Surrogate-model predictions

crystal  theory  ideal work of separation [J m⁻²]
F-43m VFeSb(110) on Pbcm CaNb2O4(100)  estimated r²SCAN+rVV10  1.6
TbMg (111)/MoSi2 (001) interface  estimated r²SCAN+rVV10  3
CaS (100)/NdB3O6 (10-1) interface  estimated r²SCAN+rVV10  0.6
ZrRu (100)/Pd (100) interface  estimated r²SCAN+rVV10  5.2